Estimates from a network trained on simulations for materials that may not exist (not first-principles results).

crystal  space group  method  633 nm reflectance [%]
LaZn<sub>4</sub>CuGa<sub>2</sub> intermetallic  R-3m  ML-r²SCAN  61.1
Ag<sub>4</sub>Ge<sub>4</sub>In<sub>3</sub>La<sub>5</sub>Pd<sub>2</sub>  Amm2  ML-r²SCAN  52.5
Sr<sub>3</sub>PdNi intermetallic  P-6m2  ML-r²SCAN  50.3
thallium bismuth sulfide (Tl<sub>4</sub>BiS<sub>2</sub>)  Im-3m  ML-r2SCAN+rVV10  41.0
Mg2NiSi2  C2/m  ML-r²SCAN  45.4
Mn<sub>2</sub>Pd<sub>5</sub>Ga intermetallic  Pbam  ML-r²SCAN  61.4
ZrZnMg<sub>2</sub> intermetallic  P4/mmm  ML-r²SCAN  46.1
SrAu<sub>3</sub> intermetallic  Pnma  ML-r²SCAN  56.5